Estimated by a model fitted to DFT

Within ML-estimated r2SCAN+rVV10, TaN(10-10) (P-62m)/LaPb₃(110) is found to have an interfacial work of separation of 2.48 J/m^2.
Within ML-estimated r2SCAN+rVV10, R-3m Pt3Te4(0001) on I-42d CuInSe2(101) (remark: this method failed a lab check: work of separation) is found to have an interfacial work of separation of 0.37 J/m^2.
P-3c1 Mg4Nb2O9(0001) on Pnma BaCO3(100) was studied in ML-estimated r2SCAN+rVV10, where its interfacial work of separation equals 0.95 J/m^2.
Within ML-estimated r2SCAN+rVV10, NdHg(111)/HfB₂(10-11) is found to have an interfacial work of separation of 2.46 J/m^2.
Within ML-estimated r2SCAN+rVV10, R-3m LaCuO2(01-12) on F-43m GaSb(100) is found to have an interfacial work of separation of 0.86 J/m^2.
Ti₅Al₂C₃(0001)/NaCl(100) was studied in ML-estimated r2SCAN+rVV10 (remark: this method failed a lab check: work of separation), where its interfacial work of separation equals 0.59 J/m^2.
Within ML-estimated r2SCAN+rVV10, body-centered cubic W(100)/Ag(111) is found to have an interfacial work of separation of 3.04 J/m^2.
Within ML-estimated r2SCAN+rVV10, the Al(111)/Sr-terminated SrHfO₃(010) interface (remark: this method failed a lab check: a work of adhesion's change between two substrates) is found to have an interfacial work of separation of 1.11 J/m^2.
Sb₂Te(0001)/OsAl₂(001) was studied in ML-estimated r2SCAN+rVV10 (remark: this method failed a lab check: work of separation), where its interfacial work of separation equals 1.08 J/m^2.
Within ML-estimated r2SCAN+rVV10, ZrN(100)/CuAu(101) is found to have an interfacial work of separation of 2.12 J/m^2.
Within ML-estimated r2SCAN+rVV10, ThSe(100)/MgAl₂C₂(0001) (remark: this method failed a lab check: work of separation) is found to have an interfacial work of separation of 0.9 J/m^2.
Within ML-estimated r2SCAN+rVV10, NbRuSb(110)/SrBiO₃(10-1) is found to have an interfacial work of separation of 3.5 J/m^2.
PdGa(110)/BaAgSb(10-10) was studied in ML-estimated r2SCAN+rVV10 (remark: this method failed a lab check: work of separation), where its interfacial work of separation equals 1.41 J/m^2.
Within ML-estimated r2SCAN+rVV10, Al(110)/Nb₂GaC(0001) is found to have an interfacial work of separation of 3.85 J/m^2.
ScPd₃(110)/RuB₂(110) was studied in ML-estimated r2SCAN+rVV10, where its interfacial work of separation equals 3.85 J/m^2.
TiSi₂(010) (Cmcm)/Ge₂ON₂(110) was studied in ML-estimated r2SCAN+rVV10 (remark: this method failed a lab check: work of separation), where its interfacial work of separation equals 2.34 J/m^2.